# Estimates from a network trained on simulations for materials that may not exist (not calculations)

AgCaGaS3 (space group Cm) was studied in ML-r2SCAN meta-GGA, where its average linear thermal expansivity at room temperature equals 9 ppm/°C.

Y4Co3Cu (space group Pmm2) was studied in ML-r2SCAN meta-GGA, where its average linear thermal expansivity at room temperature equals 11 ppm/°C.

Within ML-r2SCAN, quasi-harmonic to first order, MgCu3TiB3V3O18 (space group P-6c2) is found to have a mean linear thermal expansion coefficient at room temperature from r2SCAN of 4 ppm/°C.

Within ML-r2SCAN meta-GGA, ScPt3B (space group Cmm2) is found to have an average linear thermal expansivity at room temperature of 9 ppm/°C.

Pd2HfO6 (space group I-4c2) was studied in ML-r2SCAN, quasi-harmonic to first order, where its mean linear thermal expansion coefficient at room temperature from r2SCAN equals 4 ppm/°C.

CdHgSe2 (space group P42/nmc) was studied in ML-r2SCAN+rVV10, where its average linear thermal expansivity at room temperature equals 3 ppm/°C.

Within ML-r2SCAN meta-GGA, C11H15N5O6 (space group P21) is found to have an average linear thermal expansivity at room temperature of 22 ppm/°C.

Sr2Zr2As2OF2 (space group P2) was studied in ML-r2SCAN meta-GGA, where its average linear thermal expansivity at room temperature equals 11 ppm/°C.